{"compound": "a-Ge33Te46Se21 (at.%)", "method": "ML-r2SCAN+rVV10", "remark": "a learned potential made the glass", "Young's modulus [GPa]": 20.4}
{"compound": "AlMnN2", "space_group": "Pnma", "method": "ML-r²SCAN", "predicted band gap [eV]": 0.00}
{"compound": "K2LiTl3I6", "space_group": "C2/m", "method": "ML-r2SCAN+rVV10", "energy of formation [eV/atom]": -1.13}
{"compound": "CuPtSbO6", "space_group": "P-31c", "method": "ML-r²SCAN", "shear modulus [GPa]": 64}
{"compound": "a-(B2O3)0.282(SnO2)0.513(GeO2)0.205", "method": "ML-r2SCAN+rVV10", "remark": "a learned potential made the glass", "Young's modulus [GPa]": 73}
{"compound": "C11H12O5", "space_group": "P3m1", "method": "ML-r2SCAN+rVV10", "shear modulus [GPa]": 5.7}
{"compound": "(10-13) Na6CoTe4 surface", "space_group": "P6_3mc", "method": "ML-r²SCAN", "surface energy [J/m2]": 0.29}
{"compound": "Ba in Ir at 500 K", "method": "ML-r²SCAN", "free energy of segregation to grain boundaries [eV]": -2.69}